Sr3Al2O6 (space group R-3m) was studied in ML-HSE06, where its predicted band gap equals 4.76 eV. Li₂MgMnSc₂O₆ (space group Fddd) was studied in ML-HSE06, where its predicted band gap equals 4.06 eV. Within ML-HSE06, Zr₂TiIn₅S₄O₆ (space group P4₂/mnm) is found to have a predicted band gap of 0.19 eV. Within ML-HSE06, Mn₂Ta₁₁Se₈ (space group Amm2) is found to have a predicted band gap of 0.00 eV. Within ML-HSE06, BaGeS₂ (space group R-3m) is found to have a predicted band gap of 1.95 eV. Within ML-HSE06, La₃NpO₇ (space group P-1) is found to have a predicted band gap of 3.00 eV. Within ML-HSE06, La8Ge10Si8O13 (space group P-3m1) is found to have a predicted band gap of 1.18 eV. Y2ZnO4 (space group C2/m) was studied in ML-GW (G0W0@r²SCAN), where its predicted band gap equals 5.27 eV. Cr₂₆Ni₃Cu (space group P4mm) was studied in ML-HSE06, where its predicted band gap equals 0.00 eV. Within ML-GW (G0W0@r²SCAN), LaMoO4 (space group I41/a) is found to have a predicted band gap of 1.49 eV. Within ML-HSE06, Na10YbSn12 (space group I-43m) is found to have a predicted band gap of 0.86 eV. LiAc2NbS6 (space group R-3) was studied in ML-HSE06, where its predicted band gap equals 1.42 eV. Within ML-HSE06, B₁₆H₁₂ (space group P2₁/c) is found to have a predicted band gap of 5.52 eV. Within ML-HSEsol, Cs₁₀SbPO₈Cl₄ (space group Imm2) is found to have a predicted band gap of 4.23 eV. Within ML-DD-RSH-CAM with spin-orbit coupling, In3Al8BiP12 (space group P1) is found to have a predicted band gap of 1.04 eV. Within ML-HSE06, FeNb₂O₇ (space group P-1) is found to have a predicted band gap of 2.14 eV. Within ML-HSE06, Bi₆O₈S (space group R-3) is found to have a predicted band gap of 2.92 eV. ErP5O14 (space group Pnma) was studied in ML-HSE06 (remark: 4f levels left out), where its predicted band gap equals 7.63 eV. RbSrAs (space group P-42₁c) was studied in ML-GW (G0W0@r²SCAN), where its predicted band gap equals 2.05 eV. Within ML-HSE06, Cu₉Si₄Se₁₂ (space group P2₁) is found to have a predicted band gap of 0.46 eV. Within ML-HSE06, Sr₂Mn₂SiGe₃ (space group C2/m) is found to have a predicted band gap of 0.00 eV. LiSrScBr₆ (space group P-31c) was studied in ML-HSE06, where its predicted band gap equals 4.57 eV. Within ML-HSE06, Cs₂VCl₅ (space group I4mm) is found to have a predicted band gap of 3.09 eV. Mg₈B₅N₁₀Br (space group Imma) was studied in ML-HSE06, where its predicted band gap equals 3.87 eV.